Estimates, from a fitted model

# ML-estimated bandgap [eV]; ML-estimated volume per atom [Å³]
SbAg3S4 (I-42m), 1.42 24
GaSb0.2As0.8, 0.96 24
Sr2In2S5, 2.86 25
K2CuCl2Br2, 1.84 29
Sr2CdZn2Te5, 1.72 31
RbZnI0.85Br2.15, 4.43 35
Sc2CI2, 0.89 24
Ba7Au3O9F5, 2.59 18.0
Ba0.95Cu0.05O, 3.12 21
CdHgGeSe4, 1.55 26
Sr0.94Ba0.06SF, 2.82 20
KBi, 0.20 39
P0.8Sb0.2, 0.45 21
Cd0.4Mn0.6Se (F-43m), 2.53 26
Rb2SnCl0.3I0.7Br5, 2.25 36
Ru0.75Os0.25O2, 0.39 10.5
SnZr0.7Ti0.3Se3, 0.83 25
LiZn3InS5, 3.27 21
EuO9RhTe2 (Pnma), 2.25 12.7
IrAs4, 0.44 18.7
Hg0.6Cd0.4Cr2S4, 1.40 19.1
NiO0.84F0.16, 3.79 9.7
Ga3Cl8, 5.63 29
KTe2Y, 2.44 35